Task: estimate the ML-r2SCAN+rVV10 shifted to the HSE06 gap result for Ca9Bi2PI9 (P3m1).
Answer: photon energy hν at the 10 per micron onset of direct absorption 2.67 eV

Task: estimate the ML-r2SCAN+rVV10 result for ordered BaS0.8Se0.2 (Immm).
Answer: phonon free energy Fph(200 K) -8.2 meV atom⁻¹